Surrogate-model predictions

Calculations on a pair made of a N-for-O substitution and a Li interstitial defect in cassiterite (SnO₂) with ML-estimated HSE06 hybrid DFT yield a binding energy for neutral pair from neutral constituents (energy released on pairing) of 1.06 eV.